Output of a DFT surrogate for real and hypothetical materials

[ML-r2SCAN+rVV10] Cmcm ZrSi2(010) on Fm-3m ScN(100) (remark: this method failed a lab check): work of separation = 1.89 J/m²
[ML-r2SCAN+rVV10] hexagonal GaN(10-10)/cubic ScPt(110) interface (remark: this method failed a lab check): work of separation = 2.50 J/m²
[ML-r2SCAN+rVV10] Pbcn CaNb2O6(100) on Fm-3m SrF2(111) (remark: this method failed a lab check): work of separation = 0.63 J/m²
[ML-r2SCAN+rVV10] orthorhombic CsO(011)/orthorhombic Sb2S3(101) interface (remark: this method failed a lab check): work of separation = 0.31 J/m²